Q: What does ML-r2SCAN+rVV10 give for P63/mmc Ta4AlC3(0001) on P4/mmm MnPd(110) (remark: this method failed a lab check)?
A: The work of separation (WoS) is 3.99 J m⁻².

Q: What does ML-r2SCAN+rVV10 give for P63mc AlN(0001)B on P63mc AlN(0001)A (remark: this method failed a lab check)?
A: The work of separation (WoS) is 6.64 J m⁻².

Q: What does ML-r2SCAN+rVV10 give for cubic V(110) grown on cubic Ti₃InN(110) (remark: this method failed a lab check)?
A: The work of separation (WoS) is 4.34 J m⁻².

Task: estimate the ML-r2SCAN+rVV10 result for cubic TiW(100) [bcc (100)] grown on tetragonal SrZnF₄(001) (remark: this method failed a lab check).
Answer: work of separation (WoS) 1.64 J m⁻²

Task: estimate the ML-r2SCAN+rVV10 result for P4/mmm TiAl(101) on Fm-3m Ir2P(111) (remark: this method failed a lab check).
Answer: work of separation (WoS) 4.39 J m⁻²

Q: What does ML-r2SCAN+rVV10 give for hexagonal YSF(0001) grown on tetragonal CdSiAs₂(101) (remark: this method failed a lab check)?
A: The work of separation (WoS) is 0.53 J m⁻².

Task: estimate the ML-r2SCAN+rVV10 result for P63/mmc NiSb(0001) on P42/mnm SnO2(110), fit 2 (remark: this method failed a lab check).
Answer: work of separation (WoS) 1.97 J m⁻²

Task: estimate the ML-r2SCAN+rVV10 result for Pm-3m HoRh(100) on R-3c Al2O3(11-23) (remark: this method failed a lab check).
Answer: work of separation (WoS) 2.38 J m⁻²

Q: What does ML-r2SCAN+rVV10 give for rhombohedral TlBiS₂(101̄4) grown on cubic CdS(110), coincidence cell 2 (remark: this method failed a lab check)?
A: The work of separation (WoS) is 0.61 J m⁻².

Q: What does ML-r2SCAN+rVV10 give for cubic Li(100) grown on orthorhombic PbZrO₃(001) (remark: this method failed a lab check)?
A: The work of separation (WoS) is 1.75 J m⁻².

Task: estimate the ML-r2SCAN+rVV10 result for Fm-3m YSb(100) on Pm-3m ZrRu(110) (remark: this method failed a lab check).
Answer: work of separation (WoS) 2.28 J m⁻²

Task: estimate the ML-r2SCAN+rVV10 result for cubic VFeSb(110) grown on cubic SrTiO₃(110) (remark: this method failed a lab check).
Answer: work of separation (WoS) 2.01 J m⁻²